BeHgS$_2$ [Pna2$_1$] / ML-r²SCAN (remark: without LO-TO splitting) / highest-frequency Γ mode without LO–TO splitting 553 cm-1
Cu$_2$SiSeS$_2$ [Imm2], phosphorus at the selenium position (P$_{Se}$), in the growth that favours it most / ML-r²SCAN with HSE06 band edges (remark: further charges may be stable) / formation energy ΔE$_f$ with the Fermi level at the center of the bandgap 0.79 eV